Na0.5K0.5TaO3/AgTaO3 (substrate: Ba0.5Pb0.5TiO3(001)) by an ML model of a dielectric-dependent hybrid + SOC (remark: this method failed a lab check) => CBO (AgTaO3 relative to K0.5Na0.5TaO3) 0.05 eV
Ba0.5Sr0.5Ti0.5Ge0.5O3/SrTiO3 (substrate: BaTiO3(001)) by an ML model of a dielectric-dependent hybrid + SOC (remark: this method failed a lab check) => CBO (SrTiO3 relative to Ba0.5Sr0.5Ti0.5Ge0.5O3) -0.82 eV
Ba0.5Sr0.5TiO3/CaSnO3 on Ba0.5Sr0.5Sn0.25Ge0.75O3(001) by an ML model of a dielectric-dependent hybrid + SOC (remark: this method failed a lab check) => CBO (CaSnO3 relative to Ba0.5Sr0.5TiO3) 0.73 eV
CaSnO3/La0.5Y0.5Sc0.75In0.25O3 (substrate: PrScO3(001)) by an ML model of a dielectric-dependent hybrid + SOC (remark: this method failed a lab check) => CBO (La0.5Y0.5Sc0.75In0.25O3 relative to CaSnO3) 2.53 eV
β-In0.5Al1.5O3/β-Ga1.25Al0.75O3 (substrate: β-Al1.5In0.5O3(001)) by an ML model of a dielectric-dependent hybrid + SOC (remark: this method failed a lab check) => CBO (β-Al0.75Ga1.25O3 relative to β-Al1.5In0.5O3) -0.17 eV
Y0.5La0.5ScO3/Ag0.5K0.5SbO3 (substrate: Ba0.5Pb0.5TiO3(001)) by an ML model of a dielectric-dependent hybrid + SOC (remark: this method failed a lab check) => CBO (K0.5Ag0.5SbO3 relative to La0.5Y0.5ScO3) -4.04 eV
Na0.5K0.5TaO3/AgNbO3 (substrate: BaTiO3(001)) by an ML model of a dielectric-dependent hybrid + SOC (remark: this method failed a lab check) => CBO (AgNbO3 relative to K0.5Na0.5TaO3) -0.73 eV
AgNbO3/Y0.5La0.5GaO3 (substrate: SrTiO3(001)) by an ML model of a dielectric-dependent hybrid + SOC (remark: this method failed a lab check) => CBO (La0.5Y0.5GaO3 relative to AgNbO3) 2.70 eV
β-In0.5Al1.5O3/β-Al0.75In0.5Ga0.75O3 (substrate: β-Al0.5In0.25Ga1.25O3(−201)) by an ML model of a dielectric-dependent hybrid + SOC (remark: this method failed a lab check) => CBO (β-Al0.75In0.5Ga0.75O3 relative to β-Al1.5In0.5O3) -0.77 eV
Ba0.5Ca0.5Zr0.75Hf0.25O3/Pb0.5Ba0.5TiO3 (substrate: Ba0.5Pb0.5Zr0.5Ge0.5O3(001)) by an ML model of a dielectric-dependent hybrid + SOC (remark: this method failed a lab check) => CBO (Ba0.5Pb0.5TiO3 relative to Ba0.5Ca0.5Zr0.75Hf0.25O3) -1.81 eV
β-AlGa0.5In0.5O3/β-Al0.75In0.5Ga0.75O3 (substrate: β-Al0.5Ga1.5O3(010)) by an ML model of a dielectric-dependent hybrid + SOC (remark: this method failed a lab check) => CBO (β-Al0.75In0.5Ga0.75O3 relative to β-AlIn0.5Ga0.5O3) -0.08 eV
PbGe0.5Hf0.5O3/PbTiO3 (substrate: KTaO3(001)) by an ML model of a dielectric-dependent hybrid + SOC (remark: this method failed a lab check) => CBO (PbTiO3 relative to PbHf0.5Ge0.5O3) -0.41 eV
PbHfO3/LaSc0.5Al0.5O3 (substrate: PbHfO3(001)) by an ML model of a dielectric-dependent hybrid + SOC (remark: this method failed a lab check) => CBO (LaAl0.5Sc0.5O3 relative to PbHfO3) 1.78 eV
SrGeO3/NaTaO3 (substrate: NdGaO3(001)) by an ML model of a dielectric-dependent hybrid + SOC (remark: this method failed a lab check) => CBO (NaTaO3 relative to SrGeO3) 1.66 eV
Ag0.5K0.5TaO3/NaTaO3 (substrate: La0.5Y0.5Ga0.25Sc0.75O3(001)) by an ML model of a dielectric-dependent hybrid + SOC (remark: this method failed a lab check) => CBO (NaTaO3 relative to K0.5Ag0.5TaO3) 0.26 eV
LaIn0.5Al0.5O3/AgNbO3 (substrate: LSAT(001)) by an ML model of a dielectric-dependent hybrid + SOC (remark: this method failed a lab check) => CBO (AgNbO3 relative to LaAl0.5In0.5O3) -3.34 eV
Sr0.5Ca0.5SnO3/SrZrO3 on LaScO3(001) by an ML model of a dielectric-dependent hybrid + SOC (remark: this method failed a lab check) => CBO (SrZrO3 relative to Sr0.5Ca0.5SnO3) 1.65 eV
PbTi0.75Zr0.25O3/PbSnO3 (substrate: KNbO3(001)) by an ML model of a dielectric-dependent hybrid + SOC (remark: this method failed a lab check) => CBO (PbSnO3 relative to PbZr0.25Ti0.75O3) 0.26 eV
K0.5Ag0.5NbO3/PbHf0.25Sn0.75O3 on K0.5Ag0.5NbO3(001) by an ML model of a dielectric-dependent hybrid + SOC (remark: this method failed a lab check) => CBO (PbHf0.25Sn0.75O3 relative to K0.5Ag0.5NbO3) 0.92 eV
SrSnO3/SrTi0.75Zr0.25O3 (substrate: NdGaO3(001)) by an ML model of a dielectric-dependent hybrid + SOC (remark: this method failed a lab check) => CBO (SrZr0.25Ti0.75O3 relative to SrSnO3) -0.31 eV
β-Al0.25In0.25Ga1.5O3/β-Al1.5In0.25Ga0.25O3 (substrate: β-Al0.75Ga1.25O3(−201)) by an ML model of a dielectric-dependent hybrid + SOC (remark: this method failed a lab check) => CBO (β-Al1.5In0.25Ga0.25O3 relative to β-Al0.25In0.25Ga1.5O3) 0.91 eV
SrZrO3/KTaO3 on PbSnO3(001) by an ML model of a dielectric-dependent hybrid + SOC (remark: this method failed a lab check) => CBO (KTaO3 relative to SrZrO3) -1.84 eV
BaTi0.75Hf0.25O3/PbTiO3 (substrate: GdScO3(001)) by an ML model of a dielectric-dependent hybrid + SOC (remark: this method failed a lab check) => CBO (PbTiO3 relative to BaHf0.25Ti0.75O3) 0.03 eV
K0.5Na0.5TaO3/KTaO3 on K0.5Ag0.5TaO3(001) by an ML model of a dielectric-dependent hybrid + SOC (remark: this method failed a lab check) => CBO (KTaO3 relative to K0.5Na0.5TaO3) -0.13 eV